Predictions of a model fitted to DFT for possibly hypothetical materials (not calculations):

formula; symmetry; functional; plasma frequency [eV]
Ba-Mg compound BaMg7; No. 225; ML-r²SCAN; 4.62